Machine-learning estimates, not calculations

## wurtzite GaN in P63mc, Al on Ga's site next to interstitial C
ML-HSE06 results
remark: shallow levels aren't counted
trap level E_t − E_v (+/0): 1.84 eV

## zirconium orthosilicate in I4₁/amd, nearest-neighbor Re_{Zr}–Mnᵢ pair
estimated HSE06 results
remark: shallow levels aren't counted
trap level E_t − E_v (5+/4+): 1.3 eV

## wurtzite beryllia in P6₃mc, nearest-neighbor B_{Be}–P_{Be} pair
estimated HSE06 results
remark: shallow levels aren't counted
trap level E_t − E_v (2+/0): 5.64 eV

## 4H-SiC in P63mc, S on C's site next to Zr on C's site
surrogate HSE06 results
remark: shallow levels aren't counted
trap level E_t − E_v (4+/3+): 0.1 eV

## hafnium zirconate in Pc, nearest-neighbor La_{Zr}–Mn_{Hf} pair, an ordered alloy
ML-predicted HSE06 results
remark: shallow levels aren't counted
trap level E_t − E_v (0/-): 1.24 eV

## c-indium sesquioxide, nearest-neighbor Be_{In}–Liᵢ pair
ML-HSE06 results
remark: shallow levels aren't counted
trap level E_t − E_v (+/0): 0.73 eV

## hafnon (hafnium orthosilicate), nearest-neighbor As_{Si}–S_{O} pair
estimated HSE06 results
remark: shallow levels aren't counted
trap level E_t − E_v (+/-): 4.48 eV

## monoclinic zirconium oxide in P2₁/c, nearest-neighbor Beᵢ–Crᵢ pair
estimated HSE06 results
remark: shallow levels aren't counted
trap level E_t − E_v (5+/4+): 1.5 eV